ML-DFT-r2SCAN predicts that the (010) orthorhombic Cu2CdSiSeS3 surface (Pmn2_1, no. 31) has an ionization potential of 5.21 eV.